Neural-network predictions for possibly hypothetical materials (not calculations):

crystal; theory; remark; barrier height Φ_Bn [eV]
ScRh on a Si(111) substrate, with segregated S; ML-r2SCAN with HSE06 band edges; this method failed a lab check; 0.36